* Dy2ZnS4 (Pnma), N on S's site, in the growth that favours it most: ML-r2SCAN with HSE06 band edges (remark: further charges may be stable) energy of formation for net charge -1 with the electron chemical potential at the VBM 3.05 eV
* VGeTaO6 (P42nm): ML-r2SCAN+U shifted to the HSE06 gap double refraction at long wavelengths 0.080
* Nd2TlO3N (I4mm): ML-r2SCAN shifted to the HSE06 gap n (E ∥ c, λ = 589 nm) 2.51
* Y(CN2)Cl (P21/m), temp. 300 K: ML-r2SCAN meta-GGA lattice contribution to the thermal conductivity 5.8 W/m-K
* K7ThInSe7 (C2/m): ML-r2SCAN+rVV10 highest lattice vibrational frequency 213 cm-1
* Mo6CoAs (Pm-3): ML-r2SCAN meta-GGA reflectance at a wavelength of 650 nm 64.4 %
* CrMn4Al3 (P4/mmm): ML-r2SCAN meta-GGA DOS(EF) 0.508 per eV per atom
* Rh4ZnGa3 (R-3m): ML-r2SCAN meta-GGA average interband dielectric loss factor ε″ over the 800–2500 nm band 17.6
* Sr3Rh2Sn4 (C2/m): ML-r2SCAN meta-GGA resistivity × MFP, worst axis 46.6 ×10⁻¹⁶ Ω m²
* La3YSc3Se8 (R-3m): ML-r2SCAN+rVV10 luminous transmittance of a 10 nm thick film 79.5 %
* Tc3IrS3F6 (C2): ML-r2SCAN+rVV10 Debye characteristic temperature from the first moment of the phonon spectrum 567 K
* amorphous Ni48Hf30Ir22 oxide: ML-r2SCAN+rVV10 (remark: a learned potential made the glass) average cation coordination 5.36
* Mg(0001) on NiSi2(110) (fluorite structure): ML-r2SCAN+rVV10 (remark: this method failed a lab check) effective work of adhesion min(W_sep, 2γ_metal) 1.32 J/m²
* YZr2Fe3Si8 (P63/mcm): ML-r2SCAN meta-GGA elastic stiffness constant C13 57 GPa
* Ca6N3I2Cl (P-3m1): ML-r2SCAN shifted to the HSE06 gap ordinary refractive index at 589 nm 2.26
* Ti2Cu3Al (P63/mmc): ML-r2SCAN meta-GGA (remark: probably metallic, and in good metals electrons carry most of the heat) κL,min 1.27 W/m-K